Estimates, from a fitted model

# ML-estimated energy gap [electronvolts]; ML-estimated average atomic volume [Å³]; ML-estimated thermal conductivity [W/(cm K)]; ML-estimated formation energy [eV/at.]
Hg(ScO2)2: 3.61 12.91 0.0419 -2.94
BaLaTe₂AgS: 1.84 30.4 0.0083 -1.64
Sn₂MgS₅ (Pccn, no. 56): 2.00 22.2 0.0150 -0.77
CsAs₀.₃P₂.₇S₂O₁₂: 5.06 15.15 0.0190 -1.96
In₀.₉₈Ho₀.₀₂As₂Se₄: 1.43 25.2 0.0078 -0.29
Na₂RbAs: 0.78 28.0 0.0108 -0.50
InGaMgS₄: 3.23 22.4 0.0206 -1.09
TmAl₃S₆: 3.04 20.8 0.0160 -1.59